Estimated by a model fitted to DFT

[ML-predicted HSE06] zinc-blende InP, Ti-on-In substitution as a nearest neighbour of one N atom in place of a host P atom (remark: shallow levels aren't counted): ε(+1/0) above the valence band maximum = 0.81 eV
[ML-estimated HSE06] β-Ga2O3, Ge on Ga's site next to Zn on Ga's site: fixed-charge binding energy for Ge_Ga(+1) + Zn_Ga(+1) → Ge_Ga–Zn_Ga(+2) = -0.19 eV
[ML-estimated HSE06] rutile GeO2 (P42/mnm), nearest-neighbour pair of the S-on-O substitution and Na occupying one Ge site: binding energy associated with Na_Ge(-1) + S_O(+2) → Na_Ge–S_O(+1) = 4.39 eV
[surrogate HSE06] 2H-MoS2 (P63/mmc), As on S's site next to Nb on Mo's site (remark: shallow levels aren't counted): (0/-1) level measured from the valence band maximum = 0.36 eV
[ML-HSE06] Si-I, Ga at a site normally held by Si directly beside Cd occupying one Si site: binding energy of the neutral pair = 1.25 eV
[ML-estimated HSE06] monoclinic HfO2, C replacing a Hf atom next to a H atom at an interstitial site: charge-conserving binding energy for C_Hf(-4) + H_i(-1) → C_Hf–H_i(-5) = 1.12 eV
[estimated HSE06] wurtzite GaN (P63mc), Mo on Ga's site next to interstitial Li (remark: shallow levels aren't counted): +1/0 thermodynamic level (from VBM) = 3.03 eV
[surrogate HSE06] zinc-blende GaAs (F-43m), Fe on Ga's site next to interstitial C (remark: shallow levels aren't counted): thermodynamic charge transition level (+1/0) from the valence band = 0.37 eV
[surrogate HSE06] HfZrO4 (Pc), La on the Zr sublattice adjacent to the Zn_Zr substitutional defect, an ordered alloy: binding energy (positive if they attract) (between neutral defects) = 1.14 eV
[ML-predicted HSE06] alpha-quartz SiO2 (P3221), Ag in place of one Si atom next to an Y_Si substitution: energy released by the reaction Ag_Si(-2) + Y_Si(-1) → Ag_Si–Y_Si(-3) = -0.71 eV
[ML-HSE06] beta-Si3N4 (P63/m), extra, interstitial Mn atom beside Y substituting for Si (remark: shallow levels aren't counted): 0/-1 ionization level above the VBM = 3.76 eV
[estimated HSE06] zinc-blende GaP (F-43m), first-neighbour pair formed by a single C atom replacing Ga and substitutional Zn on the Ga site: energy released by the reaction C_Ga(+1) + Zn_Ga(-1) → C_Ga–Zn_Ga(0) = 0.49 eV